Values estimated by a neural network for known or invented materials (not simulated directly).

[ML-HSE] V4ZnCu2O13 (space group Imm2), Ga replacing O (remark: further charges may be stable): (0/−) CTL above the VBM = 2.9 eV
[ML-r2SCAN with HSE06 band edges] KBiNiTeO6 (space group Pc), N replacing O (remark: further charges may be stable): (0/−) CTL above the VBM = 1.6 eV
[ML-r2SCAN with HSE06 band edges] HgBeSe2 (space group P3121), Be vacancy (remark: further charges may be stable): (0/−) CTL above the VBM = 0.6 eV
[ML-HSE] Mg2HgSe3 (space group I-4m2), Se vacancy (remark: further charges may be stable): (0/−) CTL above the VBM = 2.1 eV
[ML-r2SCAN with HSE06 band edges] Ga2Al2Sb2O9 (space group Pbam), Ga-on-Sb antisite defect (remark: further charges may be stable): (0/−) CTL above the VBM = 2.9 eV
[ML-r2SCAN with HSE06 band edges] Sr5Si2N6 (space group C2/c), Si self-interstitial (remark: further charges may be stable): (0/−) CTL above the VBM = 2.1 eV
[ML-r2SCAN with HSE06 band edges] KPdPaS3 (space group Cmcm), S vacancy (remark: further charges may be stable): (0/−) CTL above the VBM = 1.4 eV
[ML-r2SCAN+rVV10 with HSE06 band edges] wurtzite-stannite Li2CdGeS4, Al replacing Ge (remark: further charges may be stable): (0/−) CTL above the VBM = 1.0 eV
[ML-r2SCAN with HSE06 band edges] samarium oxyfluoride (space group R-3m), C replacing O (remark: further charges may be stable; 4f levels left out): (0/−) CTL above the VBM = 3.4 eV
[ML-DD-RSH-CAM] K3Y3PaS8 (space group R-3m), Y vacancy (remark: further charges may be stable): (0/−) CTL above the VBM = 1.6 eV
[ML-DD-RSH-CAM] SrIn2Se4 (space group Fddd), Ag on Sr's site (remark: further charges may be stable): (0/−) CTL above the VBM = 0.8 eV
[ML-HSE] Y2Si2O7 (space group P21/c), Au on Y's site (remark: further charges may be stable): (0/−) CTL above the VBM = 2.2 eV